Surrogate-model predictions

Compound; Symmetry; Case; Theory; Result
ZnO; P63mc; migration of interstitial Co, wurtzite, charge 0; surrogate r2SCAN; migration barrier 0.43 eV
InP; F-43m; interstitial C diffusion, zinc-blende, charge -2; estimated HSE06; migration barrier 1.47 eV
InGaAs2; -; +2 state of the Pd interstitial, ordered zinc-blende; ML-HSE06; migration energy 0.59 eV
BAs; F-43m; migration of interstitial ruthenium, zinc-blende, charge +2; ML-r2SCAN; rate-limiting migration barrier 2.59 eV
AlN; P63mc; O in interstitial configuration [+2], wurtzite; estimated r2SCAN; kinetic barrier to long-range diffusion 2.14 eV
diamond; -; C-site Ni with an adjacent C vacancy in charge state +2; ML-r2SCAN; rate-limiting migration barrier 7.41 eV
Al2O3; R-3c; Se_O-V_O pair [+2], corundum; ML-r2SCAN; migration energy 2.73 eV
ZrO2; P42/nmc; La_int in the +3 charge state, tetragonal; ML-estimated r2SCAN; rate-limiting migration barrier 2.4 eV
Y2O3; Ia-3; Cl migration by the vacancy mechanism, bixbyite, on O's site, paired with a vacancy of O, charge +1; ML-HSE06; migration energy 2.62 eV
SiC; F-43m; Sr(Si) diffusing via V(Si) [-2], 3C; surrogate HSE06; kinetic barrier to long-range diffusion 4.35 eV
Ru; P63/mmc; Lu migration by the vacancy mechanism, hcp, on Ru's site, paired with a vacancy of Ru; ML-predicted r2SCAN; activation energy for migration 2.61 eV
CdTe; F-43m; interstitial F atom carrying total charge -1, zinc-blende; ML-r2SCAN; migration barrier 0.92 eV
zinc-blende GaP; -; As interstitial in the +3 charge state; ML-predicted HSE06; rate-limiting migration barrier 1.4 eV
ZnS; F-43m; interstitial hafnium diffusion, zinc-blende, charge +3; surrogate HSE06; migration energy 1.55 eV
Si; Fd-3m; As in interstitial configuration [0], diamond-cubic; surrogate r2SCAN; energy barrier for diffusion (excluding formation) 0.29 eV
BeO; P63mc; Mo_Be + V_Be complex carrying total charge -2, wurtzite; ML-HSE06; migration barrier 2.43 eV